Compound  Space group  Case  Method  Remark  Result
tetragonal NiHf4P4  I4/mmm  -  ML-r²SCAN, quasi-harmonic to first order  -  mean linear thermal expansion coefficient at 300 K from r2SCAN 8 ppm/°C
cubic Tl2ReCl6  Fm-3m  (311)-oriented surface, from the bulk band edges  ML-r²SCAN+rVV10  -  E_vac − E_VBM 6.4 eV
Al-terminated γ-LiAlO2-structured LiAlO2(101) covered by Cr(110)  -  -  ML-r²SCAN+rVV10 with HSE06 band edges  -  φBn 2.7 eV
rhombohedral Rb2AlZn  R3m  (0001)-oriented surface  ML-RPBE  -  RPBE adsorption energy of H -0.1 eV
monoclinic LuYO2(O2)  Cm  carbon dopant on an oxygen site (C_O)  ML-r²SCAN with HSE06 band edges  further charges may be stable  (+1/0) CTL above the VBM 2.6 eV
LaGaO3/YLu0.75Ga0.25O3 interface, pseudomorphic on YInO3(001)  -  -  an ML model of a dielectric-dependent hybrid+SOC  this method failed a lab check  valence band lineup (LaGaO3 measured from YGa0.25Lu0.75O3) -0.3 eV
tetragonal NaZn2GaO4  I-42m  nitrogen dopant on an oxygen site (N_O)  ML-r²SCAN with HSE06 band edges  further charges may be stable  (+1/0) CTL above the VBM 0.6 eV
tetragonal V3MoRu2  P4/mmm  -  ML-r2SCAN  without LO-TO splitting  highest Γ-point phonon frequency 303 cm⁻¹
two-layer Ni2AsTe2  -  -  ML-r²SCAN+rVV10  this method failed a lab check  separation work 0.38 J/m^2
rhombohedral Ru3TcSi4  R-3m  (02-21)-oriented surface  ML-r2SCAN  -  work function φ 4.7 eV
TiCr2 on CdTe(001)  -  -  ML-r2SCAN  -  interface energy 0.7 J/m^2
a-SiO2-Al2O3-MgO (24.2 mol% Al2O3 and 23.6 mol% MgO, balance SiO2)  -  -  an ML model of a learned potential  -  density ρ 2.6 g cm⁻³
BeAlSiAs3  C2  -  ML-r2SCAN  -  ε∞ (r2SCAN) 9
GaN(10-10) with a Mo3Si overlayer  -  -  ML-r2SCAN  -  interface energy 2.0 J/m^2
Mn3AgN  Pm-3m  (111) surface  ML-r2SCAN  -  work function φ 4.6 eV
tetragonal ThFeB  P4/nmm  (001)-oriented surface  ML-r2SCAN  -  surface energy 0.7 J/m^2
Au3Zn2  R-3m  -  ML-r2SCAN  -  electron-phonon resistivity at 300 K 9 micro-ohm cm
monoclinic NaFeGe  P21/m  -  ML-r2SCAN  -  predicted band gap 0.0 eV
β-Al0.75In0.5Ga0.75O3/β-Al1.5In0.25Ga0.25O3 interface, pseudomorphic on β-In0.5Ga1.5O3(−201)  -  -  an ML model of a dielectric-dependent hybrid+SOC  this method failed a lab check  valence band lineup (β-Al0.75In0.5Ga0.75O3 measured from β-Al1.5In0.25Ga0.25O3) 0.4 eV
tetragonal CaNi2Cu  I4/mmm  -  ML-r2SCAN  -  predicted band gap 0.0 eV
trigonal CaCo2F6  P-31m  -  ML-HSE06  -  optical dielectric constant 2.2
monoclinic La2LuV3O12  C2/c  -  ML-r2SCAN  -  me* 4 m_e
orthorhombic Rb4Ca3Ag2Cl12  Cmc21  (010)-oriented surface  ML-r2SCAN  -  E_vac − E_VBM 5.7 eV
cubic V3Mo5  Im-3m  neutral missing molybdenum atom (Va_Mo), Mo-rich conditions  ML-r2SCAN  -  formation energy E_f 3.6 eV